## Cs6Ho21S34Cl (C2/m, #12)
ML-r²SCAN+rVV10 results
hole effective mass: 2.57 mₑ

## Sr(SH)Br (P63mc, #186)
ML-r²SCAN+rVV10 results
hole effective mass: 2.72 mₑ

## Al2BiSb (R3m)
ML-r²SCAN+rVV10 results
hole effective mass: 0.316 mₑ

## NaEuP4O12 (C2/c, #15)
ML-r²SCAN results
hole effective mass: 21.2 mₑ

## ordered K1.5Li0.5ThS3 (C2/m, #12)
ML-r²SCAN+rVV10 results
hole effective mass: 3.20 mₑ

## barium aluminum niobium oxide (Ba4AlNbO8) (Cmmm, #65)
ML-r²SCAN results
hole effective mass: 2.34 mₑ

## Rb2Er4OsAu10F48 (P-1, #2)
ML-r²SCAN results
hole effective mass: 34 mₑ

## yttrium platinum selenide (Y2PtSe5) (Pnma, #62)
ML-r²SCAN results
hole effective mass: 0.70 mₑ